Estimates from a network trained on simulations for possibly hypothetical materials (not first-principles results).

| Compound | Space group | Method | Result |
|---|---|---|---|
| Ta2Sc4Na2Ge3N12 | C2/m | ML-DFT-r2SCAN | hole effective mass 1.08 mₑ |
| Rb4O3H3Cl | P2_1/m | ML-DFT-r2SCAN | hole effective mass 20.1 mₑ |
| LiMoO6V | Pna2_1 | ML-DFT-r2SCAN | hole effective mass 4.4 mₑ |
| Nb2BaFr2O7 | C2/m | ML-DFT-r2SCAN | hole effective mass 3.5 mₑ |
| Sn3CdZn2Tl6Te12 | I-42m | ML-r2SCAN+rVV10 | hole effective mass 0.49 mₑ |
| Mo3V4Ta6O28 | Ibca | ML-r2SCAN+U | hole effective mass 6.7 mₑ |
| IrInScO6 | P-31c | ML-DFT-r2SCAN | hole effective mass 3.23 mₑ |
| K2SbAsF12 | P1 | ML-DFT-r2SCAN | hole effective mass 30.5 mₑ |
| Sc2AgYS5 | Cmc2_1 | ML-r2SCAN+rVV10 | hole effective mass 0.76 mₑ |
| PdCrTi2Rb4Cl15 | R-3 | ML-r2SCAN+U+rVV10 | hole effective mass 5.8 mₑ |
| Be2V6Mo2S3O17 | P-1 | ML-DFT-r2SCAN | hole effective mass 7.2 mₑ |
| Sr4Nd2Nb2CuO13 | P63/m | ML-DFT-r2SCAN | hole effective mass 6.3 mₑ |
| Ru4Sr11Se24 | I4_1/a | ML-DFT-r2SCAN | hole effective mass 5.2 mₑ |
| Sr2BaS3 | Immm | ML-DFT-r2SCAN | hole effective mass 0.87 mₑ |
| AlEuF5 | Immm | ML-DFT-r2SCAN | hole effective mass 35 mₑ |
| NaSbTeO6 | P2_12_12_1 | ML-DFT-r2SCAN | hole effective mass 11.8 mₑ |
| Ba2Tl2Se3S3 | Pn-3 | ML-r2SCAN+rVV10 | hole effective mass 1.53 mₑ |
| ordered Rb0.5Na0.5F | P4/nmm | ML-HSE06 with spin-orbit coupling where it matters, averaged at 300 K, over all directions | average effective mass of holes with the HSE06 hybrid functional 4.4 mₑ |
| Hf2N2Te | P42/nmc | ML-DFT-r2SCAN | hole effective mass 0.44 mₑ |
| PSe | P2_1/c | ML-r2SCAN+rVV10 | hole effective mass 1.77 mₑ |
| Ag3RhC6N6 | P-31m | ML-DFT-r2SCAN | hole effective mass 2.16 mₑ |
| IrCrMgS4 | Imma | ML-DFT-r2SCAN | hole effective mass 1.76 mₑ |
| RuTeS | Pmn2_1 | ML-DFT-r2SCAN | hole effective mass 0.67 mₑ |
| Pt4Ti3As4 | I-42m | ML-DFT-r2SCAN | hole effective mass 0.87 mₑ |
| Ba3PtZrS6 | F-43m | ML-DFT-r2SCAN | hole effective mass 2.86 mₑ |
| ThTa4S8 | P63/mmc | ML-DFT-r2SCAN | hole effective mass 0.80 mₑ |
| strontium cerate | Imma | ML-DFT-r2SCAN | hole effective mass 1.74 mₑ |
| In4K4AsP3H4 | P-1 | ML-r2SCAN+rVV10 | hole effective mass 1.30 mₑ |
| Sn2Ag5Cd2LiSe7S2 | Cm | ML-r2SCAN+rVV10 | hole effective mass 0.73 mₑ |
| SbH4NO4F6 | C2/c | ML-r2SCAN+rVV10 | hole effective mass 30.0 mₑ |
| Gd3Rb3P4S16 | C2/c | ML-r2SCAN+rVV10 | hole effective mass 4.3 mₑ |
| Zr4H17C15S2N2 | P2_1/c | ML-r2SCAN+rVV10 | hole effective mass 3.9 mₑ |